amorphous Si0.5Hf0.34Mg0.16O1.141N0.466 by ML-r2SCAN with HSE06's shift (remark: a learned potential made the glass; this method failed a lab check) -> estimated Tauc band gap 4.45 eV